Estimates from a network trained on simulations for materials that may not exist (not simulated directly)

Calculations on an amorphous SiO2/HfO2 gate stack with 75% La–25% Al oxide dipole layer with ML-DFT-r2SCAN (remark: a learned potential made the glass; this method failed a lab check; the HfO2 is largely crystalline) yield a threshold shift of -0.507 V.

Calculations on the (103) surface of La3Al6NiIr2 (P4/mmm) with ML-DFT-PBEsol yield a surface energy of 1.29 J/m2.

Calculations on single-layer MoTe2 in contact with In(001) with ML-r²SCAN+rVV10 with HSE06 band edges (remark: this method failed a lab check) yield an electron barrier of 0.46 eV.

With ML-DFT-r2SCAN, we obtain for Ca3 In7 Ir7 Ni46 Zn7 (Imma) a plasma frequency of 2.59 eV.

With ML-DFT-r2SCAN, we obtain for a-Ge5As41Se54 (at.%) (remark: a learned potential made the glass) a static dielectric constant of 10.8.

Calculations on Ba3 F2 O5 Sb2 (I4/mmm) with ML-DFT-HSE06 yield an estimated band gap of 1.22 eV.

Calculations on Al on Ba's site in BaAl2As2 (P21/c) with ML-r²SCAN+rVV10 with HSE06 band edges (remark: further charges may be stable) yield a transition level above valence band (+1/0) of 0.76 eV.

With ML-DFT-r2SCAN, we obtain for holmium pentaphosphide (P21/m) a hole mass of 0.74 m_e.

With an ML model of a learned potential, we obtain for a-TeO1.381N0.413 a density of 4.73 g/cm³.

Calculations on a-(Bi2O3)0.57(La2O3)0.22(Nb2O5)0.21 with ML-r²SCAN+rVV10 (remark: a learned potential made the glass) yield a formation energy of -2.27 eV/atom.

Calculations on Cu2 Hg6 Mg4 Te15 Zn3 (P1) with ML-r²SCAN and r²SCAN+rVV10 yield an electronic permittivity of 10.2.

Calculations on amorphous H68Si16Fe13Cu3 at 1.777 g/cm³ with ML-r²SCAN+rVV10 (remark: a learned potential made the glass) yield a Young's modulus of 59 GPa.

With ML-DFT-r2SCAN, we obtain for amorphous Si–Mg–Zr–Al–O–N (23.1 at.% Si, 6 at.% Mg, 5.6 at.% Zr, 5.2 at.% Al, 38.5 at.% O and 21.7 at.% N) (remark: a learned potential made the glass) a static dielectric constant of 9.4.

Calculations on GaN(10-10) contacted by MgB2 with ML-r²SCAN with HSE06 band edges (remark: this method failed a lab check) yield an electron barrier of 1.13 eV.

With ML-DFT-r2SCAN, we obtain for a neutral O vacancy in CaAc2PtO6 (P21/c) (O-rich) a formation energy of 3.57 eV.

With ML-DFT-r2SCAN, we obtain for Bi1 Hf1 Mg1 (F-43m) (remark: without LO-TO splitting) a highest zone-center phonon of 227 cm-1.

Calculations on Be8 Cd4 Po2 Se1 Te9 (P21/c) with ML-r²SCAN+rVV10 yield an estimated band gap of 1.92 eV.

With ML-r²SCAN+rVV10, we obtain for Fe(110) on N-ended Ta2N(0001) (ε-Fe2N structure) (remark: this method failed a lab check) a work of separation of 3.42 J/m².

Calculations on Ti on Ga's site in GaO (P63mc) with ML-PBE0 (remark: further charges may be stable) yield a transition level above valence band (+1/0) of 2.12 eV.

Calculations on amorphous W85Mg15 oxide with ML-r²SCAN+rVV10 (remark: a learned potential made the glass) yield a formation energy of -2.32 eV/atom.

Calculations on Bi1 Ca2 O1 Ra2 Sb1 (I4mm) (at 300 K) with ML-r²SCAN+rVV10 yield an isotopically pure lattice thermal conductivity of 2.51 W/(m K).

Calculations on the (100) surface of At5 Ga1 Mg1 (P-1) with ML-r²SCAN+rVV10 yield an ionization potential of 5.99 eV.

Calculations on a-(HfO2)0.671(La2O3)0.209(Ta2O5)0.057(SiO2)0.063 with ML-r²SCAN+rVV10 (remark: a learned potential made the glass) yield a formation energy of -3.67 eV/atom.

With ML-DFT-r2SCAN, we obtain for In and Ta on each other's sites in InTaO4 (P2/c) (charge: 0) an energy to exchange two nearby atoms of 1.47 eV.

Calculations on amorphous Ta73Ni27 oxide with ML-DFT-r2SCAN (remark: a learned potential made the glass) yield a static dielectric constant of 17.8.

With ML-DFT-r2SCAN, we obtain for Ag1 Au1 In4 Zn2 (P-6m2) a plasma frequency of 6.99 eV.

Calculations on a-(PbO)0.56(GeO2)0.341(Al2O3)0.099 with ML-r²SCAN+rVV10 (remark: a learned potential made the glass) yield a Young's modulus of 41.6 GPa.

Calculations on the (110) surface of Al2SnS (I-42d) with ML-r²SCAN+rVV10 yield an ionization potential of 4.97 eV.

With ML-PBEsol with spin–orbit coupling, we obtain for Cu2 Hf2 Mo1 (P4/mbm) a resistivity at 300 K of 48 μΩ cm.

With ML-r²SCAN+rVV10, we obtain for H3 N3 O4 Si4 (P21/c) a hole mass of 4.5 m_e.

With ML-r²SCAN+rVV10, we obtain for melt-quenched amorphous Si-Ti-O (cation ratio Si:Ti = 89:11) (remark: a learned potential made the glass) a formation energy of -3.00 eV/atom.

With ML-DFT-r2SCAN, we obtain for β-Ga2O3(100) contacted by C49-TiSi2 an interface energy of -1.55 J/m².